Estimates, from a fitted model

Columns: ML-estimated ΔH_f [eV/atom]; ML-estimated thermal expansion coefficient [×10⁻⁶ K⁻¹]
N$_{2}$SeZr$_{2}$: -1.9, 7.9
Cs2Na0.92K0.08NdCl6: -2.5, 33.5
Br$_{5}$Hg$_{3}$ISe$_{2}$Sn: -0.58, 27.4
BaRu: 0.14, 14.9
Hf$_{2}$SiV (Fm-3m): -0.57, 8.3
AgLaF4: -3.3, 18.4
AsBrO: -0.9, 28.4
Eu$_{3}$Fe$_{5}$Ga$_{2}$Sn$_{3}$: -0.35, 15.1
Co$_{3}$La: -0.10, 11.4
LaMn$_{2}$: -0.03, 12.9
CsBaF4: -3.2, 25.4
Cl$_{6}$GeRb$_{2}$: -1.7, 39.5
ErRhO3: -2.5, 8.1
BiHfSbZn: -0.35, 9.5
Mg$_{2}$N$_{3}$: -0.37, 17.2
BrErO: -3.3, 16.7
B$_{2}$CdNiO$_{8}$Te: -1.8, 8.9
K2Ag2C3O7: -1.4, 27.5
zinc dihydride: 0.04, 22.7
BeHg$_{2}$Te$_{3}$: -0.24, 7.5
SnS$_{0.92}$Se$_{0.08}$: -0.51, 15.5
Ca$_{4}$Ge$_{3}$Nd$_{6}$O$_{26}$Ta$_{4}$: -3.2, 8.7
BeCr$_{3}$F$_{13}$Na$_{2}$: -3.1, 17.6
ClCoO: -1.0, 16.8
Zn9Ga2N8: -0.27, 10.4
Cl$_{15}$Cs$_{2}$NbSn$_{4}$: -1.4, 28.1
O$_{4}$Sr$_{3}$Zn: -2.7, 13.3
FeSb0.25P0.75: -0.41, 11.4
As$_{4}$GaLa$_{3}$: -1.3, 12.5
Cl$_{21}$Hf$_{3}$PbTe$_{18}$: -0.9, 25.5
Ce$_{0.25}$La$_{0.75}$H$_{2.9}$: -0.64, 14.4
In$_{4}$Ru: -0.15, 14.1